Machine-learning estimates, not calculations

Pbcn V2C(010) on Aea2 Si2CN4(100); surrogate r2SCAN+rVV10 (remark: this method failed a lab check: work of separation); work of separation (WoS) 2.59 J m-2
Ag(001) on a MoO₃(100) substrate; surrogate r2SCAN+rVV10 (remark: this method failed a lab check: a work of adhesion's change between two substrates); interfacial cleavage energy 0.86 J m-2
BP(111)B [F-43m] on PrCuS₂(001) [P2₁/c]; surrogate r2SCAN+rVV10; work of separation (WoS) 1.15 J m-2
RuO₂(110) [P4₂/mnm] on ZrIr₃(100) [Pm-3m]; surrogate r2SCAN+rVV10; work of separation (WoS) 3.5 J m-2
P42/mnm MgF2(100) on P63/mmc AgCoO2(0001); surrogate r2SCAN+rVV10; work of separation (WoS) 0.28 J m-2
Fm-3m Ag(110) on P-3m1 CaMg2Sb2(10-11); surrogate r2SCAN+rVV10 (remark: this method failed a lab check: work of separation); work of separation (WoS) 1.07 J m-2
TlErS₂(0001) [R-3m] on ZnS(0001)A [P6₃mc] [4H polytype]; surrogate r2SCAN+rVV10; work of separation (WoS) 0.39 J m-2
Cr(111) [Im-3m] on BaAg₅(10-10) [P6/mmm]; surrogate r2SCAN+rVV10; work of separation (WoS) 2.49 J m-2
Im-3m Nb(100) on Pm-3m NdZn(100); surrogate r2SCAN+rVV10; work of separation (WoS) 3.01 J m-2
ScNi₂(110) [Fd-3m] on Co₂MnAl(110) [Fm-3m]; surrogate r2SCAN+rVV10; work of separation (WoS) 4.04 J m-2
Ag₂F(10-10) [P-3m1] on RuO₂(100) [P4₂/mnm]; surrogate r2SCAN+rVV10; work of separation (WoS) 1.06 J m-2
Fe(111) [Im-3m] on Ti₆O(10-10) [P-31c]; surrogate r2SCAN+rVV10; work of separation (WoS) 5.08 J m-2
PbSe(100) [Fm-3m] on KAlF₄(001) [P4/mbm]; surrogate r2SCAN+rVV10; work of separation (WoS) 0.17 J m-2
LiC(101) [Immm] on CdAs₂O₆(10-11) [P-31m]; surrogate r2SCAN+rVV10; work of separation (WoS) 0.72 J m-2
InS(101) [Pnnm] on CaSnO₃(01-12) [R-3]; surrogate r2SCAN+rVV10; work of separation (WoS) 0.96 J m-2
FeNi₃(111) [Pm-3m] on Ta(110) [Im-3m]; surrogate r2SCAN+rVV10; work of separation (WoS) 5.06 J m-2
Nd(0001) [P6₃/mmc] on NiSb(10-10) [P6₃/mmc]; surrogate r2SCAN+rVV10; work of separation (WoS) 2.49 J m-2
PtSn(10-10) [P6₃/mmc] on VB(111) [Cmcm]; surrogate r2SCAN+rVV10; work of separation (WoS) 2.16 J m-2
Fm-3m Co(110) on Im-3m K(111); surrogate r2SCAN+rVV10; work of separation (WoS) 1.09 J m-2
CuS(0001) [P6₃/mmc] on Hf₂S(10-10) [P6₃/mmc]; surrogate r2SCAN+rVV10; work of separation (WoS) 2.33 J m-2
P63/mcm Hf5Ge3(10-10) on Fm-3m Co(100); surrogate r2SCAN+rVV10; work of separation (WoS) 4.36 J m-2
RhSi(100) [P2₁3] on Ga₃PO₇(11-20) [R3m]; surrogate r2SCAN+rVV10 (remark: this method failed a lab check: work of separation); work of separation (WoS) 2.23 J m-2
Hf(0001) on C-ended WC(0001) (tungsten carbide structure); surrogate r2SCAN+rVV10 (remark: this method has passed no lab check, and failed one on pairs that react); interfacial cleavage energy 8.07 J m-2
Th(111) [Fm-3m] on Fe₃C(110) [Pnma]; surrogate r2SCAN+rVV10; work of separation (WoS) 3.44 J m-2